Estimates, from a fitted model

# ML-estimated fundamental gap [eV]; ML-estimated thermal conductivity κ [W/(cm K)]
PdH9SbCl2C3 is 2.92 0.0171
Mn3 O20 Pd6 Pt1 Sr3 is 0.88 0.0309
Ca0.75Sr0.25O is 6.22 0.082
Ge1 Li2 Mg1 is 0.88 0.0343
NdH4C6I is 2.38 0.0251
ZnIn0.3Ga1.7Se4 is 2.35 0.0280
Cd1 In1 S2 is 1.80 0.0191
Ge1 O6 Yb3 is 4.13 0.0375